Surrogate-model predictions

Within ML-r²SCAN+rVV10, SrHg(100) [Pm-3m] grown on nickel diantimonide (101) [Pnnm] is found to have a work of separation W_sep of 1.6 J m-2.